Estimated by a model fitted to DFT

formula, space group, system, functional, result
2H-MoS2, -, Se_S–Na_i complex, surrogate HSE06, binding energy (energy cost of separating the pair) for neutral pair from neutral constituents -0.06 eV
diamond cubic Si, Fd-3m, "Ag on Si's site next to interstitial vanadium (V, which isn't a vacancy)", estimated HSE06, binding energy (energy cost of separating the pair) for neutral pair from neutral constituents 2.04 eV
β-Ga2O3, #12, pair made of a substitutional titanium impurity at the gallium site and vanadium in an interstitial position, surrogate HSE06, binding energy (energy cost of separating the pair) for (Ti_Ga-vanadium_i)^+ from Ti_Ga^0 + vanadium_i^+ 0.15 eV
wurtzite GaN, #186, F_N–Nb_Ga complex, ML-estimated HSE06, binding energy (energy cost of separating the pair) for neutral pair from neutral constituents 0.91 eV